Neural-network predictions (not calculations)

ML-r2SCAN+rVV10 run on HoScAlS3O3 (P1) finished: transverse sound speed = 3.00 km/s